Estimates from a network trained on simulations for known or invented materials (not simulated directly).

We ran ML-r²SCAN+rVV10 shifted to the HSE06 gap on Mn2Sr2Ba2S3O3 (No. 63) and found that its optical absorption coefficient for vertical transitions at a wavelength of 589 nm is 0 per μm.

We ran ML-r²SCAN+rVV10 shifted to the HSE06 gap on PdK2Se2 (No. 71) and found that its optical absorption coefficient for vertical transitions at a wavelength of 589 nm is 0 per μm.